Formula, Space group, Functional, Shear modulus of elasticity [GPa]
In₂GaGe₆As₃O₂₄, "C2/c, no. 15", ML-r2SCAN+rVV10, 83
Zn2Mo3Pd8, Amm2, ML-r2SCAN+rVV10, 78